Estimates for ideal, clean interfaces

We ran ML-r2SCAN+rVV10 on a SrPd₂ (110)/WC (101̄1) junction and found that its interface separation energy is 3.39 J/m2.
When a Ru₂Si (010)/TaO₂ (100) junction is calculated with ML-r2SCAN+rVV10, the interface separation energy is 1.74 J/m2.